Estimates, from a fitted model

Columns: ML-estimated Young's modulus [GPa]; ML-estimated volume modulus [GPa]; ML-estimated characteristic Debye temperature [K]; ML-estimated volume per atom [Å³]; ML-estimated highest phonon frequency ω_max [cm⁻¹]
Y0.87Ca0.13CrN3, 220, 160, 579, 11.7, 900
NiGa₂Sn₃, 90, 79, 257, 20, 210
BiPdSeO (P4/nmm), 80, 90, 209, 17.9, 440
Cd₀.₇₃Zn₀.₂₇O, 120, 150, 344, 12.6, 450
B₅CaO₁₀Sm, 160, 120, 623, 10.1, 1400
Cr4Ge3, 180, 110, 440, 13.7, 320
HfZrTiNbC₄ (Fm3̄m), 440, 240, 664, 11.8, 700
Se₂Br₂O (Cmc2₁), 18, 12, 137, 27, 730
Ti₃Si₀.₃₈Ge₀.₆₂C₂, 320, 170, 729, 12.2, 680
Sc₅Si₄, 150, 100, 498, 18.8, 400
Ti₀.₄₉₆₈Nb₀.₀₄₃₂Ta₀.₂₂V₀.₂₄C (Fm3̄m), 490, 270, 761, 10.3, 740
Si0.0033W0.3267Cr0.335Al0.335 (P63/mmc), 290, 200, 472, 14.1, 410
Zr₄Co₂Sn₃, 180, 120, 343, 19.2, 260
TbClSO₄, 65, 52, 319, 16.3, 1200
Y₀.₉₈Mg₀.₀₂CrO₃, 260, 200, 598, 10.9, 700
DyAl12Ru4, 200, 130, 454, 15.7, 420